Output of a DFT surrogate for known or invented materials (not first-principles results).

We ran ML-r2SCAN on BaNiNa2S4 (space group Cmcm) and found that its c-axis hole mass mh,c is 2.48 m_0.
When Sc3As2PO12 (space group P1) is calculated with ML-r2SCAN, the c-axis hole mass mh,c is 6.1 m_0.
We ran ML-r²SCAN+rVV10 on Ba2PH (space group R-3m) and found that its c-axis hole mass mh,c is 2.02 m_0.
We ran ML-r²SCAN+rVV10 on CsLaHgTe3 (space group Cmcm) and found that its c-axis hole mass mh,c is 1.41 m_0.
We ran ML-r2SCAN on ScGaCO (space group R-3m) and found that its c-axis hole mass mh,c is 5.4 m_0.
We ran ML-r2SCAN on Na2PdRh2Se6 (space group C2/m) and found that its c-axis hole mass mh,c is 2.38 m_0.
We ran ML-r2SCAN on LaAgSbF (space group P4/nmm) and found that its c-axis hole mass mh,c is 2.21 m_0.
We ran ML-r2SCAN on Ba3Li2Al10Ag6S22 (space group I41/amd) and found that its c-axis hole mass mh,c is 1.89 m_0.
When Cs4CaCl6 (space group Cmcm) is calculated with ML-r2SCAN, the c-axis hole mass mh,c is 8.4 m_0.
When BeSiAs2 (space group Pna21) is calculated with ML-r2SCAN, the c-axis hole mass mh,c is 0.53 m_0.
We ran ML-r²SCAN+U on CsNaMnAs2O6 (space group Pc) and found that its c-axis hole mass mh,c is 14.5 m_0.
We ran ML-r²SCAN+U on Ni2O(O2) (space group R-3m) and found that its c-axis hole mass mh,c is 3.3 m_0.